Machine-learning estimates for real and hypothetical materials (not simulated directly).

With ML-r²SCAN, we obtain for rhombohedral Ir3Mg2Ge2 in R-3m an E_f of -0.43 eV/atom.